Calculated results with some random noise added

[approximate HSE06] Si-I, Si vacancy and Sn at a site normally held by Si side by side: +1/0 transition level relative to the CBM (downward) = 0.56 eV
[approximate HSE06] HfZrO4 (Pc), complex of a tungsten atom occupying a hafnium site and an extra, interstitial hydrogen atom, an ordered alloy: charge transition level (-1/-2) below the conduction band minimum = 1.09 eV